Estimated by a model fitted to DFT

hexagonal BN, chromium hopping between interstitial positions, neutral charge state by ML-DFT-r2SCAN → migration barrier 0.28 eV
α-quartz SiO2 [P3221], Zr on Si's site next to interstitial Fe by estimated DFT-HSE06 (remark: shallow levels aren't counted) → E_CBM - E(1+/0) 3.63 eV
Si, substitutional gallium impurity next to a substitutional vanadium impurity by ML-DFT-HSE06 → pair binding energy (positive if bound) for Fermi energy at mid-gap 0.86 eV
ferroelectric orthorhombic HfO2, lutetium replacing hafnium next to nitrogen replacing oxygen by ML-estimated DFT-HSE06 → pair binding energy (positive if bound) for Fermi energy at mid-gap -0.39 eV
ZrSiO4 [I41/amd], La on Si's site next to Mo on Si's site by ML-DFT-HSE06 → pair binding energy (positive if bound) for Fermi energy at mid-gap 0.61 eV
bulk 2H-WSe2, germanium hopping between interstitial positions, neutral charge state by ML-predicted DFT-r2SCAN → migration barrier 1.03 eV
Y3Al5O12 [Ia-3d], Sb migration by the interstitial mechanism, garnet, charge -1 by ML-DFT-r2SCAN → migration barrier 0.71 eV
zinc-blende GaSb [F-43m], Ca on Ga's site next to Mg on Ga's site by surrogate DFT-HSE06 (remark: shallow levels aren't counted) → E_CBM - E(1−/2−) 0.54 eV